Estimates for ideal, clean interfaces

Formula & Theory & Remark & Interfacial work of separation [J/m^2] \\
\hline
Al5C3N(0001) (P63/mmc)/AgAlTe2(103) (I-42d) junction & ML-r2SCAN+rVV10 & - & 0.5 \\
ZnSnF6(11-20) (R-3)/ZnV2O6(10-1) (C2/m) junction & ML-r2SCAN+rVV10 & - & 0.6 \\
Pm-3m NbIr3(111) on I4/mmm Ba4Sb2O(101) & ML-r2SCAN+rVV10 & this method failed a lab check: work of separation & 1.7 \\
NbRh3(111) (Pm-3m)/LaTe(100) (Fm-3m) junction & ML-r2SCAN+rVV10 & - & 2.5 \\
W(110) (Im-3m)/CaMoO4(101) (I41/a) junction & ML-r2SCAN+rVV10 & this method failed a lab check: work of separation & 1.1 \\
ScAl3(100) (Pm-3m)/Ti2AlN(0001) (P63/mmc) junction & ML-r2SCAN+rVV10 & - & 4 \\
P6322 Ni3N(0001) on P63/mmc NbSe2(0001) & ML-r2SCAN+rVV10 & - & 2 \\
Pm-3m BaMoO3(110) on Pm-3m KMgF3(100) & ML-r2SCAN+rVV10 & this method failed a lab check: work of separation & 1 \\